Surrogate-model predictions

Crystal, Method, Remark, Interfacial work of separation [J/m²]
Fm-3m Fe3Si(110) on Cmcm Sr2Ta2O7(010), ML-r2SCAN+rVV10, this method failed a lab check: work of separation, 1.46